Surrogate-model predictions

GaP$_{1-x}$Sb$_x$ (x = 0.4375)/Al$_x$Ga$_{1-x}$P (x = 0.75) heterostructure, pseudomorphic on GaAs(001); ML-HSE06 with spin–orbit coupling (remark: this method failed a lab check); VBO (first layer − the second layer): 1.1 eV
Ba14Sr2CeZnSi2 (Cmcm); ML-r2SCAN; formation energy: -0.1 eV atom⁻¹
monoclinic Pd-Mg-Bi compound Pd$_3$MgBi (10$\bar{1}$) surface (P2$_1$/m, monoclinic); ML-PBEsol; work function Φ: 4.2 eV
Hg$_{0.375}$Zn$_{0.625}$S$_{0.625}$Se$_{0.375}$/Hg$_x$Zn$_{1-x}$Se (x = 0.3125) heterostructure, pseudomorphic on ZnTe(001); ML-HSE06 with spin–orbit coupling (remark: this method failed a lab check); VBO (first layer − the second layer): -0.1 eV
Ni7AlSi2 (I4/mmm); ML-r2SCAN; formation energy: -0.4 eV atom⁻¹
amorphous La62Zr38 oxide; ML-r2SCAN+rVV10 (remark: a learned potential made the glass); formation energy per atom: -3.7 eV atom⁻¹
YAu on AlGaAs2(110); ML-r2SCAN with HSE06 band edges (remark: this method failed a lab check); electron injection barrier: 0.7 eV
AlP$_{1-x}$Sb$_x$ (x = 0.9375)/CdS$_{1-x}$Se$_x$ (x = 0.125) heterostructure, pseudomorphic on InP(001); ML-HSE06 with spin–orbit coupling (remark: this method failed a lab check); CBO (second layer − the first layer): -1.0 eV
Ba4CuInN2 (Amm2); ML-r2SCAN; incompressibility: 30 GPa
Ti2N on Si(110), with segregated P; ML-r2SCAN with HSE06 band edges (remark: this method failed a lab check); electron injection barrier: 0.4 eV
orthorhombic BaCoO$_3$ (barium cobalt oxide) (Pna2$_1$, orthorhombic); ML-r2SCAN+U (remark: without LO-TO splitting); ω$_{max}$(Γ): 672 cm⁻¹
cubic Mg$_4$As$_6$N$_{12}$S (I$\bar{4}$3m, cubic); ML-r2SCAN; total (electronic + ionic) dielectric constant: 8
Re(10$\bar{1}$0)/single-layer PtS$_2$ contact; ML-r2SCAN+rVV10; work per unit area to rigidly separate the interface: 4.5 J m⁻²
monoclinic PbNbF$_7$ (lead niobium fluoride) (P2$_1$/m, monoclinic); ML-r2SCAN; total (electronic + ionic) dielectric constant: 23
Ge14H24Ag2O18 (P-1); ML-r2SCAN+rVV10; electron band mass: 5 m_e
tetragonal AcCrSe (actinium chromium selenide) (P4/nmm, tetragonal), (110) facet; ML-r2SCAN; work function Φ: 2.7 eV
Ba2Sr3As4 (P21/c), (131) surface; ML-r2SCAN+rVV10; VBM depth below vacuum: 3.0 eV
orthorhombic LiGdO$_2$ (lithium gadolinium oxide) (Pnma, orthorhombic); ML-r2SCAN+U (remark: without LO-TO splitting); ω$_{max}$(Γ): 658 cm⁻¹
triclinic KNaLaNbO$_5$ (P$\bar{1}$, triclinic); ML-HSE06; optical dielectric constant: 3.2
monoclinic AgMg$_8$MoCr$_6$O$_{24}$ (P2$_1$/c, monoclinic); ML-r2SCANh; predicted electronic band gap: 0.9 eV
AuGa/AlSb(001) stack; ML-r2SCAN with HSE06 band edges (remark: this method failed a lab check); electron injection barrier: 1.0 eV
Hg$_{0.6875}$Cd$_{0.3125}$S$_{0.0625}$Se$_{0.9375}$/CdSe$_{1-x}$Te$_x$ (x = 0.3125) heterostructure, pseudomorphic on GaSb(001); ML-HSE06 with spin–orbit coupling (remark: this method failed a lab check); VBO (first layer − the second layer): 0.0 eV
body-centered tetragonal In, isolated P impurity; ML-r2SCAN; enthalpy of solution from the pure element: 0.9 eV
tetragonal Zr$_2$NbSi (zirconium niobium silicide) (P4$_2$/n, tetragonal), (100) facet; ML-r2SCAN; surface formation energy: 2.1 J m⁻²
orthorhombic ordered W$_{0.5}$Mo$_{0.5}$S$_2$ (Amm2, orthorhombic), rhenium replacing tungsten; ML-HSE06 (remark: further charges may be stable); (+/0) donor level above the valence band: 1.2 eV
AlAs$_{1-x}$P$_x$ (x = 0.8125)/In$_x$Ga$_{1-x}$As (x = 0.375) heterostructure, pseudomorphic on AlAs$_{0.8125}$Sb$_{0.1875}$(001); ML-HSE06 with spin–orbit coupling (remark: this method failed a lab check); VBO (first layer − the second layer): -0.8 eV
hexagonal C (P6$_3$/mmc, hexagonal), isolated S impurity; ML-r2SCAN+rVV10; enthalpy of solution from the pure element: 4.5 eV
Si$_{0.6875}$Ge$_{0.1875}$Sn$_{0.125}$/Si$_{1-x}$Ge$_x$ (x = 0.375) heterostructure, pseudomorphic on Ge(001); ML-HSE06 with spin–orbit coupling (remark: this method failed a lab check); CBO (second layer − the first layer): -0.1 eV
orthorhombic Fe$_2$O$_3$ (iron oxide) (Iba2, orthorhombic), (110) facet; ML-r2SCAN+rVV10; VBM depth below vacuum: 6.1 eV
monoclinic Sn$_3$Ge$_2$Bi$_3$F$_{19}$ (C2/m, monoclinic); ML-r2SCAN; electronic contribution to the dielectric constant from r2SCAN: 3.2
Ge$_3$Te$_3$Se$_{28}$S$_{66}$ glass; ML-r2SCAN with HSE06's shift (remark: a learned potential made the glass; this method failed a lab check); predicted E$_g$ (Tauc): 1.9 eV
tetragonal Rb-Tl-Au compound RbTl$_2$Au$_4$ (001) surface (P4/mmm, tetragonal); ML-r2SCAN; work function Φ: 1.7 eV